Machine-learning estimates:

We ran ML-r²SCAN on a neutral Al vacancy in MnFe4Al2P (space group I4/mcm) (Al-rich) and found that its defect formation energy is 1.97 eV. When a neutral N vacancy in Y2CoN3 (space group Immm) (N-rich) is calculated with ML-r²SCAN+rVV10, the defect formation energy is 0.54 eV. We ran ML-r²SCAN on a neutral missing vanadium atom (Va(V)) in BaTa2V2O11 (space group R-3m, no. 166) (in the vanadium-rich limit) and found that its defect formation energy is 12.80 eV. When a neutral missing W atom (v(W)) in WIn (space group Pmma, no. 51) (in the tungsten-rich limit) is calculated with ML-r²SCAN, the defect formation energy is 1.04 eV. We ran ML-r²SCAN on a neutral missing vanadium atom (Va(V)) in V5Te6 (space group P-31c, no. 163) (in the vanadium-rich limit) and found that its defect formation energy is 0.82 eV. When a neutral N vacancy in RbC2N2I3 (space group Pmmn) (N-rich) is calculated with ML-r²SCAN+rVV10, the defect formation energy is 1.96 eV. When a neutral missing Y atom (v(Y)) in Y8Cu4Ir9Ru3Rh2 (space group Amm2, no. 38) (in the yttrium-rich limit) is calculated with ML-r²SCAN, the defect formation energy is 4.07 eV. When a neutral missing Re atom (v(Re)) in Ba4Sc4Ti3Re2 (space group P-42c, no. 112) (in the rhenium-rich limit) is calculated with ML-r²SCAN, the defect formation energy is 1.44 eV. We ran ML-r²SCAN on a neutral O vacancy in MnAl2O4 (space group Fd-3m) (O-rich) and found that its defect formation energy is 6.53 eV. When a neutral missing O atom (v(O)) in Sr2CrTcO6 (space group Fm-3m, no. 225) (in the oxygen-rich limit) is calculated with ML-r²SCAN, the defect formation energy is 4.74 eV. We ran ML-r²SCAN on a neutral missing Ag atom (v(Ag)) in Ag2F5 (space group P-1, no. 2) (in the silver-rich limit) and found that its defect formation energy is 4.02 eV. When a neutral missing Re atom (Va(Re)) in V5Re4 (space group Pmma, no. 51) (in the rhenium-rich limit) is calculated with ML-r²SCAN, the defect formation energy is 3.58 eV.